## Na2CeCdO4 (P2/m)
ML-r²SCAN results
electron effective mass: 27.2 m_e

## LaHCl$_{2}$ (P6$_{3}$/mmc)
ML-r2SCAN+rVV10 results
electron effective mass: 5.0 m_e

## TlScTe$_{2}$ (I4/mcm)
ML-HSE06 with spin-orbit coupling where it matters, over all directions results
electron effective mass: 0.56 m_e

## B$_{13}$H$_{11}$Se$_{3}$O$_{2}$ (P4/nbm)
ML-r2SCAN+rVV10 results
electron effective mass: 2.18 m_e

## BeAl$_{2}$Ga$_{2}$Mo$_{8}$Se$_{20}$ (I$\bar{4}$2m)
ML-r²SCAN results
electron effective mass: 1.46 m_e

## Ca$_{2}$CoSbSe$_{4}$ (P2/m)
ML-r2SCAN+rVV10 results
electron effective mass: 1.40 m_e

## W12O29 (P-1)
ML-r2SCAN+U results
electron effective mass: 1.30 m_e

## IrPSe (P2$_{1}$3)
ML-r2SCAN+rVV10 results
electron effective mass: 0.69 m_e

## RbMgVS$_{4}$ (I4/mcm)
ML-r2SCAN+rVV10 results
electron effective mass: 1.83 m_e

## Sm$_{2}$HfTe$_{2}$Pd$_{2}$O$_{11}$ (P4$_{2}$/m)
ML-r²SCAN results
electron effective mass: 1.79 m_e

## NH4(H2O2)F (Pnma)
ML-r2SCAN+rVV10 results
electron effective mass: 0.61 m_e

## LiBi2TcO6 (P21/c)
ML-r²SCAN results
electron effective mass: 2.69 m_e

## Zn$_{2}$RhF$_{8}$ (C2/m)
ML-r²SCAN results
electron effective mass: 18.6 m_e

## Ge$_{3}$Te$_{2}$Cl$_{6}$ (P2$_{1}$/c)
ML-r2SCAN+rVV10 results
electron effective mass: 1.54 m_e

## KCu2NbSe4 (Ama2)
ML-r2SCAN+rVV10 results
electron effective mass: 1.94 m_e

## CaLaIn$_{2}$S$_{6}$ (P2$_{1}$/c)
ML-r2SCAN+rVV10 results
electron effective mass: 3.0 m_e

## RbLiThTe3 (Cmcm)
ML-r2SCAN+rVV10 results
electron effective mass: 0.82 m_e

## CuCrZrS$_{4}$ (P2)
ML-r²SCAN results
electron effective mass: 0.94 m_e

## C$_{13}$H$_{9}$InBr$_{3}$N (P$\bar{1}$)
ML-r2SCAN+rVV10 results
electron effective mass: 5.8 m_e

## CaNa$_{2}$V$_{4}$O$_{12}$ (P4/nbm)
ML-r²SCAN results
electron effective mass: 10.1 m_e

## C$_{15}$H$_{15}$Br$_{5}$Cu$_{5}$N$_{3}$Se$_{3}$ (Cm)
ML-r2SCAN+rVV10 results
electron effective mass: 3.8 m_e

## SrAl2Se4 (I422)
ML-r2SCAN+rVV10 results
electron effective mass: 0.43 m_e

## CaNiSeS (P6$_{3}$mc)
ML-r²SCAN results
electron effective mass: 0.84 m_e

## Ca14C6S7I20 (Pmc21)
ML-r2SCAN+rVV10 results
electron effective mass: 3.6 m_e